Estimated by a model fitted to DFT

When a Pd-on-C substitution neighboring a Ga-on-Si substitution in 3C-SiC is calculated with ML-estimated HSE06 (remark: shallow levels aren't counted), the (+/0) level relative to the valence band maximum is 1.06 eV.

When a native O interstitial neighboring a C-on-O substitution in corundum (Al2O3) is calculated with ML-predicted HSE06 (remark: shallow levels aren't counted), the (6+/4+) level relative to the valence band maximum is 0.3 eV.

When a Cu interstitial neighboring an Ag-on-Hf substitution in monoclinic HfO2 [P21/c] is calculated with ML-estimated HSE06 (remark: shallow levels aren't counted), the (-/2-) level relative to the valence band maximum is 3.34 eV.